Compound & Method & Remark & Modulus of elasticity in tension [GPa] \\
\hline
amorphous 55.2HfO$_2$–14.9Y$_2$O$_3$–17.2ZrO$_2$–12.6TiO$_2$ (mol%) & ML-r²SCAN+rVV10 & a learned potential made the glass & 136 \\
amorphous Nb$_{49}$N$_{19}$H$_{32}$ (2.495 g/cc) & ML-r²SCAN+rVV10 & a learned potential made the glass & 223 \\
amorphous 63HfO$_2$–19.9Al$_2$O$_3$–13.7Nb$_2$O$_5$–3.4Lu$_2$O$_3$ (mol%) & ML-r²SCAN+rVV10 & a learned potential made the glass & 134 \\
amorphous 46.8SnO$_2$–17Ga$_2$O$_3$–30.4SiO$_2$–5.8ZnO (mol%) & ML-r²SCAN+rVV10 & a learned potential made the glass & 101 \\
amorphous 79.8HfO$_2$–13.8SiO$_2$–6.4Bi$_2$O$_3$ (mol%) & ML-r²SCAN+rVV10 & a learned potential made the glass & 121 \\
amorphous Si$_{0.67}$W$_{0.22}$Pb$_{0.11}$O$_{1.033}$N$_{0.718}$ & ML-r²SCAN+rVV10 & a learned potential made the glass & 101 \\
amorphous Y84Sr16 oxynitride with 48% N & ML-r²SCAN+rVV10 & a learned potential made the glass & 89 \\
amorphous 94.2Al$_2$O$_3$–5.8TiO$_2$ (mol%) & ML-r²SCAN+rVV10 & a learned potential made the glass & 163 \\